Machine-learning estimates, not calculations

| compound | functional | remark | separation work [J/m2] |
|---|---|---|---|
| I4/mmm Ca4P2O(001) on Pmn21 Cu2ZnSiS4(110) | ML-predicted r2SCAN+rVV10 | - | 0.8 |
| hcp Os(10-11)/orthorhombic SrSi<sub>6</sub>N<sub>8</sub>(010) junction | ML-predicted r2SCAN+rVV10 | this method failed a lab check: work of separation | 2.9 |
| hexagonal Zr(10-10)/fcc Ni(111) junction | ML-predicted r2SCAN+rVV10 | - | 4.3 |
| WC-type ZrTe(10-10)/tetragonal LaOF(100) junction | ML-predicted r2SCAN+rVV10 | this method failed a lab check: work of separation | 0.5 |
| Pm-3m LaPd3(100) on P63/mmc Hf2S(0001) | ML-predicted r2SCAN+rVV10 | - | 4.7 |
| hexagonal ZrB<sub>2</sub>(10-11)/cubic Cu<sub>3</sub>Au(111) junction | ML-predicted r2SCAN+rVV10 | - | 3.2 |
| perovskite YScO<sub>3</sub>(100)/fluorite-type HgF<sub>2</sub>(110) junction | ML-predicted r2SCAN+rVV10 | - | 2.2 |
| Pnma IrGe(101) on I4/mcm Mo2B(101) | ML-predicted r2SCAN+rVV10 | - | 4.2 |